Predictions of a model fitted to DFT for real and hypothetical materials (not simulated directly).

With ML-r2SCAN+rVV10 with HSE06 band edges, we obtain for a TaN (11-20) (P-6m2) contact to hexagonal perovskite Ba5Nb4O15 (0001) (remark: this method failed a lab check) an n-type Schottky barrier of 0.22 eV.
Calculations on Mg2TeS in P63/mmc with ML-r²SCAN yield an incompressibility of 63 GPa.